Estimates from a network trained on simulations for known or invented materials (not first-principles results):

NaBi6OsI12 in R-3, (10-11) surface, from the bulk band edges / ML-r2SCAN+rVV10 / ionization potential (IP): 5.54 eV
orthorhombic ZrAg5O4 (1 1 0) surface in Pnnm, from the bulk band edges / ML-DFT-r2SCAN / ionization potential (IP): 5.31 eV
monoclinic Sc2NiSe4 (4 0 -1) surface in C2/m, from the bulk band edges / ML-DFT-r2SCAN / ionization potential (IP): 5.52 eV
triclinic InScZnTe3 (-1 2 1) surface in P1, from the bulk band edges / ML-r2SCAN+rVV10 / ionization potential (IP): 4.64 eV
orthorhombic Al2YN3 (1 1 0) surface in Cmc2_1, from the bulk band edges / ML-DFT-r2SCAN / ionization potential (IP): 4.25 eV
cubic MoLiF7 (1 1 0) surface in P2_13, from the bulk band edges / ML-DFT-HSE06 / ionization potential (IP): 11.58 eV
orthorhombic Zn2Lu2O5 (4 1 0) surface in Pnma, from the bulk band edges / ML-DFT-r2SCAN / ionization potential (IP): 5.37 eV
BF3 in R-3c, (11-20) surface, from the bulk band edges / ML-DFT-HSE06 / ionization potential (IP): 11.90 eV
rhombohedral La2OSeF2 (01-12) surface in R-3m, from the bulk band edges / ML-DFT-r2SCAN / ionization potential (IP): 5.31 eV
InBi3As4Se12 in P21/m, (001) surface, from the bulk band edges / ML-DFT-HSE06 / ionization potential (IP): 5.67 eV
orthorhombic SrBa7P4N4O12 (0 1 0) surface in Pnma, from the bulk band edges / ML-DFT-HSE06 / ionization potential (IP): 4.07 eV
TlTaV2O8 in Pnma, (015) surface, from the bulk band edges / ML-DFT-r2SCAN / ionization potential (IP): 8.13 eV
H15C4N20 in P21/c, (011) surface, from the bulk band edges / ML-r2SCAN+rVV10 / ionization potential (IP): 6.33 eV
monoclinic SnHfLu2S6 (0 1 0) surface in C2/m, from the bulk band edges / ML-r2SCAN+rVV10 / ionization potential (IP): 5.50 eV
BaAgSeF in P4/nmm, (100) surface, from the bulk band edges / ML-r2SCAN+rVV10 / ionization potential (IP): 4.16 eV
orthorhombic VScO4 (0 1 2) surface in Cmcm, from the bulk band edges / ML-DFT-r2SCAN / ionization potential (IP): 8.33 eV